Surrogate-model predictions

ML-HSE06 gives a Fe_Ge substitution beside As at an O site in rutile GeO2 a pair binding energy at total charge +1 of 1.6 eV.

estimated HSE06 predicts that barium substituting for hafnium next to indium on the silicon site in hafnon (HfSiO4) has an energy lowering upon pairing, Ba_Hf(0) + In_Si(-1) → Ba_Hf–In_Si(-1) of 0.51 eV.

surrogate HSE06 gives a nearest-neighbor pair of a N_Al substitution and substitutional Cl on the N sublattice in wurtzite AlN a binding energy for all-neutral constituents of 7.22 eV.

ML-estimated HSE06 predicts that tungsten in place of one gallium atom beside hafnium replacing a gallium atom in wurtzite GaN has a binding energy (positive if they attract) (between neutral defects) of 0.41 eV.

ML-predicted HSE06 predicts that N at an interstitial site adjacent to one Pt atom in place of a host Si atom in c-Si has a neutral complex dissociation energy of 1.47 eV.

ML-estimated HSE06 gives the Ag_In-As_O pair in crystalline InGaZnO4, with Ga and Zn ordered in rows a binding energy (positive if they attract) (Fermi level at the valence band's top) of 2.56 eV.

ML-hybrid DFT (HSE06) predicts that the complex formed by substitutional vanadium and a C self-interstitial in cubic diamond (C) has a binding energy Eb (vanadium_C[−] + Cᵢ[0] ⇌ (vanadium_C–Cᵢ)[−], energy cost of separating the pair) of 4.11 eV.

ML-estimated HSE06 predicts that substitutional Sr on the Ca site adjacent to an interstitial Li atom in fluorite CaF2 has a pair binding energy (Sr_Ca(+1) + Li_i(+1) → Sr_Ca–Li_i(+2)) of -0.23 eV.

estimated HSE06 gives the Cl_O-Cu_Ti pair in anatase TiO2 a binding energy of the complex formed via Cl_O(+1) + Cu_Ti(-3) → Cl_O–Cu_Ti(-2) of 1.17 eV.

surrogate HSE06 predicts that a lithium atom at an interstitial site beside a calcium atom occupying an aluminum site in α-Al2O3 (space group R-3c) has a complex binding energy for total charge +2 of 0.06 eV.

ML-HSE06 predicts that the Sb_Zr-Li_i pair in monoclinic ZrO2 has a complex binding energy, Sb_Zr(-1) + Li_i(+1) → Sb_Zr–Li_i(0) of 0.41 eV.

ML-HSE06 predicts that Re on Zr's site next to Sc on Hf's site in HfZrO4 (space group Pc) (an ordered alloy) has an equilibrium binding energy at the host's own trapped hole's level of 0.06 eV.

ML-estimated HSE06 gives Cl in place of one O atom next to Cu substituting for Si in zircon, ZrSiO4 an energy lowering upon pairing, Cl_O(+1) + Cu_Si(-1) → Cl_O–Cu_Si(0) of 1.78 eV.

ML-estimated HSE06 predicts that a complex of P at a site normally held by O and Mo on the Sc sublattice at nearest-neighbour separation in cubic Sc2O3 has a binding energy (positive if they attract) (Mo_Sc(+2) + P_O(+5) → Mo_Sc–P_O(+7)) of -1.67 eV.

ML-predicted HSE06 predicts that one Zr atom in place of a host B atom and one Ta atom in place of a host B atom side by side in BN (space group F-43m) has a binding energy in the neutral charge state of 1.8 eV.

estimated HSE06 predicts that substitutional Li on the Si sublattice next to a missing Si atom in beta-Si3N4 (space group P63/m) has a pair binding energy for a Fermi level at the conduction band's bottom of -3.28 eV.

estimated HSE06 predicts that substitutional B on the C site immediately neighbouring a single N interstitial in 4H-SiC has a binding energy (positive if they attract) (B_C(-1) + N_i(0) → B_C–N_i(-1)) of 0.47 eV.

ML-estimated HSE06 predicts that a nearest-neighbor pair of an extra, interstitial N atom and a Li_i interstitial in m-HfO2 has a binding energy associated with Li_i(+1) + N_i(+1) → Li_i–N_i(+2) of 0.04 eV.

ML-HSE06 predicts that In on Zn's site next to interstitial Co in wurtzite ZnO has a binding energy of the +3 complex of -1.17 eV.

estimated HSE06 predicts that the As_O-As_Si pair in α-quartz SiO2 has a stabilization energy of the pair in As_O(0) + As_Si(+1) → As_O–As_Si(+1) of 1.75 eV.

estimated HSE06 predicts that K on Sn's site next to interstitial Co in litharge-type SnO has a binding energy of the complex formed via K_Sn(-1) + Co_i(+1) → K_Sn–Co_i(0) of 0.42 eV.

ML-estimated HSE06 predicts that F on As's site next to Li on Al's site in zinc-blende AlAs has a pair binding energy (F_As(+1) + Li_Al(-2) → F_As–Li_Al(-1)) of 1.89 eV.

ML-estimated HSE06 predicts that the nearest-neighbour configuration of F occupying one O site and interstitial Mn in hexagonal La2O3 has an association energy for F_O(-1) + Mn_i(-1) → F_O–Mn_i(-2) of 0.58 eV.

ML-predicted HSE06 gives the Ga_As-I_As complex in zinc-blende GaAs (space group F-43m) a binding energy (positive if they attract) (between neutral defects) of 2.49 eV.